Approximate values: calculated results with some random noise added.

In approximate DFT (r2SCAN), the ΔG_seg (bulk → GB) associated with the Mg impurity in Al at T = 850 K is about -0.24 eV.
Our approximate DFT (r2SCAN) estimate of the ΔG_seg (bulk → GB) for the Cr impurity in Ni at T = 650 K is -0.1 eV.
In the case of Ir-doped hcp-Co at 750 K, the ΔG_seg (bulk → GB) from approximate DFT (r2SCAN) is -0.2 eV.
If approximate DFT (r2SCAN) is used for Ru in Cu at 600 K, the resulting ΔG_seg (bulk → GB) is about -0.18 eV.
Here the ΔG_seg (bulk → GB) for the H impurity in W at T = 700 K is given by approximate DFT (r2SCAN) as -1.03 eV.
The approximate DFT (r2SCAN) functional places the ΔG_seg (bulk → GB) for the Sc impurity in Ru at T = 600 K at -0.44 eV.
The approximate DFT (r2SCAN) functional places the ΔG_seg (bulk → GB) for the Mn impurity in Ti at T = 400 K at -0.08 eV.
